| formula | symmetry | system | functional | remark | result |
|---|---|---|---|---|---|
| Sc2CoTl | No. 123 | - | ML-r²SCAN | - | bulk modulus 84 GPa |
| HfMg on an Al2O3 substrate | - | - | ML-r²SCAN | a learned potential made the glass | unrelaxed work of separation 1.99 J/m² |
| GaS(0001) on ZnO(10-10) | - | - | ML-r2SCAN+rVV10 with HSE06 band edges | - | valence offset (film less substrate) 0.53 eV |
| Sr6Ag3Ge5 | No. 8 | - | ML-r2SCAN, from the Fermi surface | - | mean plasma frequency 1.96 eV |
| CsGeI3(11-20) on AlGaAs2(100) [zincblende (110)] | - | - | ML-r2SCAN+rVV10 with HSE06 band edges | - | valence offset (film less substrate) -0.14 eV |
| SrSn(001)/KHoS2(0001) interface | - | - | ML-r2SCAN+rVV10 with HSE06 band edges | this method failed a lab check; 4f levels left out | electron barrier 2.30 eV |
| Mg4NiCu | No. 123 | - | ML-r²SCAN | - | formation energy -0.03 eV per atom |
| Te2Pd3Se8 | Pbam | interstitial Se | ML-r2SCAN with HSE06 band edges | further charges may be stable | transition level above valence band (+1/0) 0.43 eV |
| V(110)/BeO2H2(001) interface | - | - | ML-r2SCAN+rVV10 with HSE06 band edges | this method failed a lab check | electron barrier 2.28 eV |
| BaSrMgTe3 | R-3m | - | ML-r2SCAN+rVV10 | - | predicted band gap 1.91 eV |
| BeCdTe2 | No. 26 | Te_Cd | ML-HSE | further charges may be stable | transition level above valence band (+1/0) 0.34 eV |
| UAs | R-3m | - | ML-r²SCAN | - | phonon-limited resistivity at 300 K 29.1 μΩ cm |
| amorphous Sb0.52As0.33Si0.15 | - | - | ML-HSE | a learned potential made the glass | predicted gap without tail states 1.36 eV |
| Tl(0001) on Ga2O3(01−12) (corundum structure) | - | - | ML-r2SCAN+rVV10 with HSE06 band edges | - | electron barrier 1.00 eV |
| Sr3MoOSe4 | No. 12 | - | ML-r²SCAN | - | formation energy -1.93 eV per atom |
| ZrBeSi | No. 194 | - | ML-r²SCAN | - | bulk modulus 145 GPa |